A machine-learned model estimated all of the following values to approximate the stated functional; they are not calculations or measurements. Some random noise has been added.

We consider Hf5Si3 on Ge(001) with one nickel atom in an interstitial position at the interface (remark: an idealized interface), for which the ML-estimated r2SCAN segregation energy (energy change on moving the dopant from inside the semiconductor to its most stable interface site) is -1.54 eV.
With ML-estimated r2SCAN, the segregation energy (negative when the best interface site is more stable than a site inside the semiconductor) for the CuS2/Si(110) interface with an interstitial silver atom (remark: an idealized interface) is about -2.25 eV.
Next is the Rh2Si (Co2Si type)/Si(111) interface with magnesium on a host lattice site (remark: an idealized interface), where ML-estimated r2SCAN puts the segregation energy (final minus initial energy as the dopant leaves the semiconductor interior for the best interface site) at -3.89 eV.
ML-estimated r2SCAN predicts the segregation energy (energy change on moving the dopant from inside the semiconductor to its most stable interface site) for an interstitial sodium atom at the boundary between SiGe(001) and a film of Ir2Si (Co2Si type) (remark: an idealized interface) to be -1.28 eV.
When indium on a host lattice site where TiSi meets SiGe(001) (remark: an idealized interface) is treated with ML-estimated r2SCAN, the segregation energy (best interface site versus semiconductor bulk, negative values favour pile-up) is -0.9 eV.
For the hafnium interstitial at the buried interface of Ni2Si-covered SiGe(110) (remark: an idealized interface), the dopant segregation energy (positive if the dopant prefers the semiconductor interior to every interface site) at the ML-estimated r2SCAN level of theory is -2.4 eV.
We consider the Se_Si substitutional defect at the interface of Si(110) with an overlayer of Ta (bcc) (remark: an idealized interface), for which the ML-estimated r2SCAN interfacial segregation energy (energy at the preferred interface site, taking the semiconductor interior as zero) is -1.8 eV.
Turning to the F_i defect at the interface of SiGe(001) with an overlayer of VIr (relaxed from COD 2310206) (remark: an idealized interface), the ML-estimated r2SCAN segregation energy (negative when the best interface site is more stable than a site inside the semiconductor) amounts to -0.58 eV.
For the segregation energy (dopant energy at the best interface site minus that inside the semiconductor) for a single phosphorus atom replacing Si at the Si(111) face beneath a layer of NbAl3 (D022) (remark: an idealized interface), the ML-estimated r2SCAN value is -1.1 eV.
In the case of the Nb3Au2/Ge(111) interface with boron at a site normally held by Ge (remark: an idealized interface), the best-site segregation energy from ML-estimated r2SCAN is about -0.7 eV.
For an extra gold atom between lattice sites at the interface of Si(110) with an overlayer of BaGe6 (remark: an idealized interface), the segregation energy (final minus initial energy as the dopant leaves the semiconductor interior for the best interface site) at the ML-estimated r2SCAN level of theory is -3.0 eV.
Checked the ML-estimated r2SCAN segregation energy for one aluminum atom in an interstitial position at the interface of Pd on Si(110) (remark: an idealized interface) and got -3.6 eV.
For the segregation energy per atom (most stable interface position minus a position inside the semiconductor) for one molybdenum atom in an interstitial position where La meets Ge(001) (remark: an idealized interface), the ML-estimated r2SCAN value is about -2.3 eV.
Property: segregation energy; system: substitutional gallium at the Si(001) face beneath a layer of Hf3Ge2 (remark: an idealized interface); ML-estimated r2SCAN value: -0.80 eV.
For reference, the ML-estimated r2SCAN best-site segregation energy (interface minus semiconductor interior) for nitrogen at a site normally held by Si at the interface that Si(111) forms with Mo (remark: an idealized interface) is -1.61 eV.
